Machine-learning estimates, not calculations

Task: estimate the ML-predicted r2SCAN+rVV10 result for P63/mmc Mo2GaC(0001) on Pm-3m TbHg(110).
Answer: work of separation 3.44 J m-2

Task: estimate the ML-predicted r2SCAN+rVV10 result for CuAl2-type Ta2Si (101) covered by La (001) (remark: this method has passed no lab check, and failed one on pairs that react).
Answer: work of separation 2.61 J m-2

Q: What does ML-predicted r2SCAN+rVV10 give for the LiGa (111) (Fd-3m)/Si3N4 (10-10) (P63/m) interface (remark: this method failed a lab check: work of separation)?
A: The work of separation is 2.34 J m-2.

Q: What does ML-predicted r2SCAN+rVV10 give for R3m NiS(10-11) on P4/mmm BaNb7O9(001)?
A: The work of separation is 1.19 J m-2.